Values estimated by a neural network for possibly hypothetical materials

formula; symmetry; system; functional; IP [eV]
(101) BaP₄Te₂ surface; Pnma; from the bulk band edges; ML-r²SCAN+rVV10; 4.74
(102) Ba₂HfS₄ surface; P2₁/m; from the bulk band edges; ML-r²SCAN; 4.91